Surrogate-model predictions

Q: What does ML-estimated r2SCAN+rVV10 give for P63/mmc Nb2AlC(0001) on Im-3m Na(110)?
A: The work of separation is 1.46 J/m².

Q: What does ML-estimated r2SCAN+rVV10 give for V₃S(110) on TaP(101)?
A: The work of separation is 3.13 J/m².

Q: What does ML-estimated r2SCAN+rVV10 give for bcc W(110) on Ta₅N₆(0001)?
A: The work of separation is 2.96 J/m².

Q: What does ML-estimated r2SCAN+rVV10 give for P63/mmc TiSe(10-10) on P42/mnm Bi2MgO6(110) (remark: this method failed a lab check: work of separation)?
A: The work of separation is 3.37 J/m².

Q: What does ML-estimated r2SCAN+rVV10 give for TiSi(110) on InGaAs₂(100) [zincblende (110)] (remark: this method failed a lab check: work of separation)?
A: The work of separation is 1.45 J/m².

Q: What does ML-estimated r2SCAN+rVV10 give for Nb₃Pt(110) on ThRh₃(111)?
A: The work of separation is 4.41 J/m².

Q: What does ML-estimated r2SCAN+rVV10 give for Au(110) on CoSn₂(101)?
A: The work of separation is 2.03 J/m².

Q: What does ML-estimated r2SCAN+rVV10 give for MoP(101̄1) on LaRh(010)?
A: The work of separation is 2.53 J/m².

Q: What does ML-estimated r2SCAN+rVV10 give for SrNbO₃(100) on cubic SrZrO₃(110) (remark: this method failed a lab check: work of separation)?
A: The work of separation is 2.93 J/m².

Q: What does ML-estimated r2SCAN+rVV10 give for Zn(0001) on TaC(110) (rock salt structure) (remark: this method has passed no lab check, and failed one on pairs that react)?
A: The work of separation is 2.82 J/m².

Task: estimate the ML-estimated r2SCAN+rVV10 result for Fd-3m YNi2(100) on P42/mnm RuIn3(001) (remark: this method failed a lab check: work of separation).
Answer: work of separation 2.81 J/m²

Q: What does ML-estimated r2SCAN+rVV10 give for NbSe₂(0001) on MgPd(110)?
A: The work of separation is 1.57 J/m².

Q: What does ML-estimated r2SCAN+rVV10 give for P-6m2 NbN(10-12) on Fm-3m LaTe(100)?
A: The work of separation is 2.42 J/m².

Q: What does ML-estimated r2SCAN+rVV10 give for TiH₂(101) on LiZn(100)?
A: The work of separation is 1.38 J/m².

Q: What does ML-estimated r2SCAN+rVV10 give for Fe(111) on Ti₅Si₄(100)?
A: The work of separation is 4.5 J/m².

Q: What does ML-estimated r2SCAN+rVV10 give for ErMg(110) on Zr₅Te₄(100)?
A: The work of separation is 1.47 J/m².

Task: estimate the ML-estimated r2SCAN+rVV10 result for RuO₂(101) on Ti₅Se₄(110).
Answer: work of separation 2.41 J/m²

Q: What does ML-estimated r2SCAN+rVV10 give for ZrSiS(001) on monoclinic BiVO₄(010) (remark: this method failed a lab check: work of separation)?
A: The work of separation is 1.11 J/m².

Task: estimate the ML-estimated r2SCAN+rVV10 result for Fe₂B(101) on tetragonal MoO₂(100).
Answer: work of separation 1.82 J/m²

Q: What does ML-estimated r2SCAN+rVV10 give for P-6m2 NbN(10-10) on Fm-3m Pt(100)?
A: The work of separation is 2.98 J/m².

Q: What does ML-estimated r2SCAN+rVV10 give for Ca(111) on LiZnN(100) (remark: this method failed a lab check: work of separation)?
A: The work of separation is 1.54 J/m².

Q: What does ML-estimated r2SCAN+rVV10 give for P63/mmc PtSn(10-10) on P-3m1 CaZn2As2(0001) (remark: this method failed a lab check: work of separation)?
A: The work of separation is 1.04 J/m².

Q: What does ML-estimated r2SCAN+rVV10 give for SrNb₄O₆(001) on Ba₂ZrO₄(001) (remark: this method failed a lab check: work of separation)?
A: The work of separation is 2.37 J/m².

Q: What does ML-estimated r2SCAN+rVV10 give for TaB₂(0001) on Pt₃Ge(101)?
A: The work of separation is 5.24 J/m².